Estimates, from a fitted model

ML-estimated band-gap energy [eV]
RbZrBrCl4 is 3.91
PrISe0.02O0.98 is 4.26
Mn0.06Cu0.94Br is 3.05
Ba2.67La0.33Sn0.1Sb2.9Se8 is 1.17
Nd0.2Sb0.8AsSSe2 is 1.26
Cs3Bi0.17Sb1.83Br9 is 2.48
Li1.13Cu0.87ZnSnS4 is 1.93
Sm2Ge2O7 is 5.02
Bi2Te0.2Se2.8 is 0.38
Y2Se3 is 2.22
Na2SrCo(PO4)2 is 3.83
KSbTe2 is 0.50
AgAuS4SnSr is 1.70
Sc3GaS6 is 2.21
Mn0.8Zn0.2GeN2 is 2.69
Cs2Li0.02Ag0.98SbBr6 is 2.16
CsSmSO3 is 4.72
SrZnGe0.9Si0.1Se4 is 2.50
C4H19Cs19Hg7N4Se18.99S0.01 is 2.08
Sr3Ni2Fe2O5S2 is 1.28
Mg2.8Zn0.2Sb1.5Bi0.49Te0.01 is 0.43
Rb2MgGe2S6 [Cc] is 2.99
AlV(SO4)2 is 2.85
Ge0.8Si0.2O2 is 5.52
LiGdS2 is 3.37
Al3SbP2 is 1.85
Cd2Te6Zr is 0.73
Sr0.96Ba0.04CuO2 [Cmcm] is 1.37
MgCd0.95Zn0.05Sn2As4 is 0.71
Hg0.4Mg1.6GeSe4 is 2.00
Rb4P4SnS12 [C2/c] is 2.59
Bi4MgTe2.1Se4.9 is 0.41